formula  symmetry  system  theory  result
CdGeAsF  Cc, monoclinic  Zn substituting for Ge (ZnGe)  ML-r2SCAN, against HSE06's band edges  depth of the deepest CTL from the closest band edge 0.298 eV
NdMgO2  P4/mmm, tetragonal  -  ML-r2SCAN+U  cell volume per atom 13.3 Å3/atom